These calculated values have been blurred a little, so none is exact

crystal, space group, system, functional, remark, result
Si, -, selenium–vacancy pair (Se_Si–Vac_Si), approximate DFT-HSE06, at or just beyond a band edge in HSE06, transition level ε(2+/+) measured from the VBM -0.2 eV
monoclinic ZrO2, P21/c, Mg on Zr's site, approximate DFT-HSE06, -, transition level ε(0/2-) measured from the VBM 1.37 eV
MgO, -, fluorine-vacancy pair (F_O–Vac_O), approximate DFT-HSE06, at or just beyond a band edge in HSE06, transition level ε(+/0) measured from the VBM 6.59 eV
GaN, -, boron-magnesium pair (B_Ga–Mg_Ga), approximate DFT-HSE06, -, transition level ε(0/-) measured from the VBM 0.58 eV
m-HfO₂, -, scandium-tin pair (Sc_Hf–Sn_Hf), approximate DFT-HSE06, -, transition level ε(0/-) measured from the VBM 0.19 eV
wurtzite AlN, P63mc, O on N's site, approximate DFT-HSE06, -, transition level ε(+/-) measured from the VBM 5.37 eV